Surrogate-model predictions

- monoclinic HfO2 (P21/c), vacancy of Hf next to interstitial Co: ML-predicted HSE06 (remark: shallow levels aren't counted) (2-/3-) thermodynamic transition level above the valence band edge 4.09 eV
- wurtzite GaN, P_Ga-Be_i pair: ML-HSE06 (remark: shallow levels aren't counted) (4+/2+) thermodynamic transition level above the valence band edge 1.59 eV
- monoclinic ZrO2, Mo_Zr-W_Zr pair: ML-HSE06 (remark: shallow levels aren't counted) (4+/3+) thermodynamic transition level above the valence band edge 2.42 eV
- HfZrO4 (#7), In_Hf-Mg_Zr pair, atomically ordered alloy: surrogate HSE06 (remark: shallow levels aren't counted) (0/-) thermodynamic transition level above the valence band edge 1.02 eV